Rough figures, taken from calculations and perturbed at random

| Crystal | Symmetry | System | Functional | Remark | Result |
|---|---|---|---|---|---|
| alpha-quartz silica | P3_221 | C_Si-S_O pair | approximate DFT-HSE06 | C_Si–S_O(-2) can rearrange into a lower defect; some electrons of C_Si–S_O(-2) may be the host's own; C_Si–S_O can rearrange into a lower defect; the host may rearrange around C_Si–S_O(-2); some electrons of C_Si(-2) may be the host's own; the host may rearrange around C_Si(-2) | binding energy (positive if they attract) (C_Si(-2) + S_O(0) → C_Si–S_O(-2)) 1.49 eV |
| alpha-germanium | - | In_Ge-Sn_Ge pair | approximate DFT-HSE06 | - | binding energy (positive if they attract) (between neutral defects) 0.2 eV |
| wurtzite aluminum nitride | P6_3mc | Be_Al-Ga_Al pair | approximate DFT-HSE06 | - | binding energy (positive if they attract) (Be_Al(-1) + Ga_Al(0) → Be_Al–Ga_Al(-1)) 0.09 eV |
| MgO | Fm-3m | vacancy of Mg next to a vacancy of O | approximate DFT-HSE06 | - | binding energy (positive if they attract) (Fermi level at the valence band's top) 0.66 eV |